Machine-learning estimates, not calculations

## trigonal tantalum hemicarbide (0001) deposited on orthorhombic scandium monosilicide (111)
estimated r²SCAN+rVV10 results
separation work: 3.94 J m-2